Machine-learning estimates, not calculations

m-HfO2, pair made of the vanadium interstitial and the Be interstitial by ML-HSE06 → E_b (energy cost of separating the pair) for neutral defects 0.71 eV
4H-SiC, Be_Si-Li_C complex by ML-estimated HSE06 (remark: shallow levels aren't counted) → energy of the +2/+1 transition above the valence band top 0.24 eV